FeCo$_{2}$Sb$_{4}$O$_{11}$ [P$\bar{1}$] by ML-DFT-HSE06 => double refraction 0.096